Machine-learning estimates, not calculations

We ran ML-r2SCAN+rVV10 on the GdScO<sub>3</sub>(100)/PtO<sub>2</sub>(100) interface and found that its work of separation W<sub>sep</sub> is 2.81 J/m2.
We ran ML-r2SCAN+rVV10 on the CuAu<sub>3</sub>(100)/NdSb(100) interface and found that its work of separation W<sub>sep</sub> is 1.8 J/m2.
When the Au(110)/Li(100) interface is calculated with ML-r2SCAN+rVV10, the work of separation W<sub>sep</sub> is 2.9 J/m2.
We ran ML-r2SCAN+rVV10 on the Cu(100)/Cs<sub>2</sub>PbCl<sub>6</sub>(111) interface (remark: this method failed a lab check: work of separation) and found that its work of separation W<sub>sep</sub> is 1.55 J/m2.
When the Cr(100)/Sr<sub>2</sub>NI(10-14) interface is calculated with ML-r2SCAN+rVV10 (remark: this method failed a lab check: work of separation), the work of separation W<sub>sep</sub> is 1.13 J/m2.
We ran ML-r2SCAN+rVV10 on the Th(111)/K<sub>3</sub>Bi(0001) interface (remark: this method failed a lab check: work of separation) and found that its work of separation W<sub>sep</sub> is 0.69 J/m2.
We ran ML-r2SCAN+rVV10 on Pm-3m ScPd3(100) on I4/mmm In(101) and found that its work of separation W<sub>sep</sub> is 2.94 J/m2.
When the GaAs(100)/K<sub>2</sub>Te(110) interface is calculated with ML-r2SCAN+rVV10, the work of separation W<sub>sep</sub> is 0.73 J/m2.
We ran ML-r2SCAN+rVV10 on the HfIr<sub>3</sub>(111)/hexagonal Co(10-10) interface and found that its work of separation W<sub>sep</sub> is 4.61 J/m2.
When the Pd(110)/wurtzite CuI(10-10) interface is calculated with ML-r2SCAN+rVV10 (remark: this method failed a lab check: work of separation), the work of separation W<sub>sep</sub> is 1.82 J/m2.
When Os(0001) on MoN(10−11) (δ-MoN structure) is calculated with ML-r2SCAN+rVV10 (remark: this method has passed no lab check, and failed one on pairs that react), the work of separation W<sub>sep</sub> is 4.61 J/m2.
We ran ML-r2SCAN+rVV10 on the ScSi(111)/wurtzite CuI(10-10) interface (remark: this method failed a lab check: work of separation) and found that its work of separation W<sub>sep</sub> is 1.08 J/m2.
When the Nb<sub>3</sub>Au(110)/Pd<sub>2</sub>B(101) interface is calculated with ML-r2SCAN+rVV10, the work of separation W<sub>sep</sub> is 4.09 J/m2.
When the Pd<sub>4</sub>S(001)/rock-salt NbN(100) interface is calculated with ML-r2SCAN+rVV10, the work of separation W<sub>sep</sub> is 2.41 J/m2.
When the ScPt(110)/NaI(110) interface is calculated with ML-r2SCAN+rVV10 (remark: this method failed a lab check: work of separation), the work of separation W<sub>sep</sub> is 0.62 J/m2.
When the Ir<sub>3</sub>Si<sub>4</sub>(100)/LuS(100) interface is calculated with ML-r2SCAN+rVV10, the work of separation W<sub>sep</sub> is 2.33 J/m2.